Estimated by a model fitted to DFT

m-HfO2, F substituting for O paired with Re substituting for Hf (F_O–Re_Hf) by ML-predicted HSE (remark: shallow levels aren't counted) → transition level above valence band (+3/+2) 2.35 eV
zincblende SiC, Be substituting for Si paired with the Fe interstitial (Be_Si–Fe_i) by ML-predicted HSE → binding energy (positive if they attract) (Be_Si(0) + Fe_i(+2) → Be_Si–Fe_i(+2)) 2.95 eV